Machine-learning estimates, not calculations

Crystal, Functional, Remark, Result
LuRh2(110) on a RbErO2(10-14) substrate, surrogate r2SCAN+rVV10, this method failed a lab check: work of separation, work of interfacial separation 1.4 J/m^2
TaB2(0001) on a Ca2V2O7(100) substrate, surrogate r2SCAN+rVV10, this method failed a lab check: work of separation, work of interfacial separation 2.4 J/m^2
Ba3SnO(110) on a Cu2CdSnS4(001) substrate, surrogate r2SCAN+rVV10, this method failed a lab check: work of separation, work of interfacial separation 1.1 J/m^2
ScS(100) on a MgTe2O5(001) substrate, surrogate r2SCAN+rVV10, this method failed a lab check: work of separation, work of interfacial separation 0.5 J/m^2
TiSe2(0001) on a hexagonal GaN(10-10) substrate, surrogate r2SCAN+rVV10, this method failed a lab check: work of separation, work of interfacial separation 0.5 J/m^2
I-42d CuGaSe2(101) on Fm-3m Rb2Te(110), surrogate r2SCAN+rVV10, -, work of interfacial separation 0.5 J/m^2
Ce(111)–Sc2Si2O7(110) interface, surrogate r2SCAN+rVV10, this method failed a lab check: a work of adhesion's change between two substrates, work of separation (WoS) 1.3 J/m^2
Tm2O2S(0001) on a BPO4(100) substrate, surrogate r2SCAN+rVV10, -, work of interfacial separation 0.7 J/m^2
TiS2(0001) on an AlN(0001)A substrate, surrogate r2SCAN+rVV10, -, work of interfacial separation 1.6 J/m^2
In(101) on a PtTe2(0001) substrate, surrogate r2SCAN+rVV10, -, work of interfacial separation 0.6 J/m^2
Hf(0001) on a CoF2(101) substrate, surrogate r2SCAN+rVV10, this method failed a lab check: work of separation, work of interfacial separation 3.1 J/m^2
GdGaO3(100) on a Si2N2O(110) substrate, surrogate r2SCAN+rVV10, -, work of interfacial separation 2.1 J/m^2
Mo(110) on a LiO(11-20) substrate, surrogate r2SCAN+rVV10, this method failed a lab check: work of separation, work of interfacial separation 5.2 J/m^2
Pb(001) on MoB(112) (α-MoB structure), surrogate r2SCAN+rVV10, "this method has passed no lab check, and failed one on pairs that react", work of separation (WoS) 1.7 J/m^2
Ir4Si5(001) on a Pr2O2S(0001) substrate, surrogate r2SCAN+rVV10, this method failed a lab check: work of separation, work of interfacial separation 1.6 J/m^2
WN(0001) on a Pd(110) substrate, surrogate r2SCAN+rVV10, -, work of interfacial separation 5 J/m^2